Machine-learning estimates, not calculations

Formula & Method & Remark & Result \\
\hline
Bi(0001) bonded to LaPO$_{4}$(001) & surrogate r2SCAN+rVV10 & this method failed a lab check: a work of adhesion's change between two substrates & reversible work per unit area to separate the interface into two free surfaces 0.33 J m⁻² \\
Si$_{3}$Ge(110) [diamond structure (100)] with a Ti$_{5}$Si$_{3}$(10$\bar{1}$0) overlayer & surrogate r2SCAN+rVV10 & this method failed a lab check: work of separation & work per unit area to separate the interface into two free surfaces 3.57 J m⁻² \\